Machine-learning estimates, not calculations

[estimated r2SCAN+rVV10] cubic Sc3InN (100)/tetragonal LaOF (001) interface (remark: this method failed a lab check: work of separation): work of separation = 1.34 J/m²
[estimated r2SCAN+rVV10] tetragonal CuGaS2 (103)/tetragonal SnO2 (100) interface: work of separation = 0.63 J/m²
[estimated r2SCAN+rVV10] cubic TaN (100)/rhombohedral BaNiF6 (10-10) interface (remark: this method failed a lab check: work of separation): work of separation = 3.38 J/m²
[estimated r2SCAN+rVV10] orthorhombic Y3Ge4 (001)/monoclinic Co2Al9 (101) interface: work of separation = 2.22 J/m²
[estimated r2SCAN+rVV10] Y2SiO5 (001) covered by V (110) (remark: this method failed a lab check: a work of adhesion's change between two substrates): work of separation = 1.54 J/m²
[estimated r2SCAN+rVV10] Imm2 Cu2GeTe3(010) on I4/mmm Rb2HgO2(001) (remark: this method failed a lab check: work of separation): work of separation = 0.22 J/m²
[estimated r2SCAN+rVV10] orthorhombic P (010)/cubic NaCl (110) interface: work of separation = 0.25 J/m²
[estimated r2SCAN+rVV10] cubic ZnSe (111)B/monoclinic PbTi3O7 (001) interface: work of separation = 0.97 J/m²